tetragonal NaK3Se2 (space group I-42d) | ML-DFT-HSE06 | net magnetic moment 0.000 μB per atom